Estimated by a model fitted to DFT

{"compound": "beta-Si3N4", "space_group": "P63/m", "system": "Cd substituting for Si paired with a P_N substitution", "method": "ML-predicted HSE06", "remark": "shallow levels aren't counted", "transition level for +3/+2 relative to the VBM [eV]": 0.58}
{"compound": "monoclinic HfO2", "system": "complex of an In_Hf substitution and Te in place of one O atom", "method": "surrogate HSE06", "remark": "shallow levels aren't counted", "energy of the +3/+1 transition above the valence band top [eV]": 1.61}
{"compound": "4H-SiC", "system": "nearest-neighbor pair of substitutional F on the C sublattice and Al replacing a Si atom", "method": "ML-estimated HSE06", "remark": "shallow levels aren't counted", "thermodynamic charge transition level (+2/0) from the valence band [eV]": 1.56}
{"compound": "Hf0.5Zr0.5O2 in hafnia's polar orthorhombic form, with Hf and Zr in alternate (001) planes", "system": "Mg on Hf's site next to a vacancy of Hf", "method": "ML-predicted HSE06", "remark": "shallow levels aren't counted", "-4/-6 ionization level above the VBM [eV]": 2.4}
{"compound": "zinc-blende InP", "system": "Cd-on-In substitution and a single Fe atom replacing In side by side", "method": "ML-estimated HSE06", "remark": "shallow levels aren't counted", "E(-1/-2) − E_VBM [eV]": 1.06}
{"compound": "diamond", "system": "Na_i defect as a nearest neighbour of a single P atom replacing C", "method": "estimated HSE06", "remark": "shallow levels aren't counted", "0/-1 ionization level above the VBM [eV]": 4.95}
{"compound": "anatase TiO2", "space_group": "I41/amd", "system": "extra, interstitial Na atom beside a Na_Ti substitution", "method": "surrogate HSE06", "remark": "shallow levels aren't counted", "ε(+1/0) above the valence band maximum [eV]": 1.06}
{"compound": "sinoite (Si2N2O)", "system": "nearest-neighbor pair of a Ti_Si substitution and Hf at a Si site", "method": "ML-HSE06", "remark": "shallow levels aren't counted", "thermodynamic 0/-1 level above the valence band [eV]": 4.31}
{"compound": "zinc-blende GaAs", "space_group": "F-43m", "system": "substitutional oxygen on the arsenic sublattice paired with phosphorus in place of one arsenic atom", "method": "estimated HSE06", "remark": "shallow levels aren't counted", "(+1/-1) level measured from the valence band maximum [eV]": 0.89}
{"compound": "MgO", "space_group": "Fm-3m", "system": "Sc_Mg-Co_i pair", "method": "ML-HSE06", "remark": "shallow levels aren't counted", "E(+1/0) − E_VBM [eV]": 5.38}
{"compound": "monoclinic ZrO2", "space_group": "P21/c", "system": "nearest-neighbour configuration of Ga occupying one Zr site and one Sb atom in place of a host Zr atom", "method": "ML-HSE06", "remark": "shallow levels aren't counted", "ε(0/-2) − E_V [eV]": 3.72}
{"compound": "wurtzite AlN", "space_group": "P63mc", "system": "nearest-neighbour pair of As substituting for Al and Sc at a site normally held by Al", "method": "ML-predicted HSE06", "remark": "shallow levels aren't counted", "ε(+1/0) above the valence band maximum [eV]": 3.07}